A fitted model's guesses (not first-principles results).

A (100)-oriented surface of cubic Ga2 Li1 Pt1 (Fm-3m) was studied in ML-r2SCAN, where its surface energy per unit area equals 0.99 J m-2.